Formula & Symmetry & Functional & Interband ε2 (1.25 eV) \\
\hline
Pt$_{12}$Co$_{3}$As & P4/mmm & ML-DFT (r2SCAN) & 48.5 \\
Dy3Zr2Ag6Se10 & P2/c & ML-DFT (r2SCAN) & 2.35 \\
Sr$_{2}$Pd$_{5}$Sb$_{2}$ & R$\bar{3}$m & ML-DFT (r2SCAN) & 19.1 \\
Co3Ge & I4/mmm & ML-DFT (r2SCAN) & 25.1 \\
Y$_{2}$PdCu$_{5}$ & Cmcm & ML-DFT (r2SCAN) & 32.2 \\
Ca$_{3}$Cu$_{3}$Zn$_{8}$ & Immm & ML-DFT (r2SCAN) & 30.3 \\
TiPdZn2 & Cmcm & ML-DFT (r2SCAN) & 32.1 \\
Hf$_{2}$Pd$_{4}$Zn$_{3}$ & C2/m & ML-DFT (r2SCAN) & 29.9 \\
MgAg4 & I4/mmm & ML-DFT (r2SCAN) & 5.43 \\
Ba2Rh5C2 & R-3m & ML-DFT (r2SCAN) & 24.0 \\
Cu5Be7In & Imm2 & ML-DFT (r2SCAN) & 44.8 \\
Zr$_{2}$Nb$_{3}$Ni & P1 & ML-DFT (r2SCAN) & 47.8 \\
Pd4W3Rh & Pmmm & ML-DFT (r2SCAN) & 48.8 \\
Nb$_{9}$Br$_{2}$Cl$_{4}$ & R$\bar{3}$c & ML-DFT (r2SCAN) & 19.1 \\
CaRu$_{3}$In$_{2}$ & P6/mmm & ML-DFT (r2SCAN) & 31.9 \\
SrCu$_{2}$Zn & R$\bar{3}$m & ML-DFT (r2SCAN) & 11.5 \\